Values estimated by a neural network (not first-principles results):

Crystal & Space group & Functional & Density of states effective mass for electrons [m_0] \\
\hline
rhombohedral Mn$_3$GeBr$_8$ & R$\bar{3}$m & ML-r2SCAN+U+rVV10 & 2.33 \\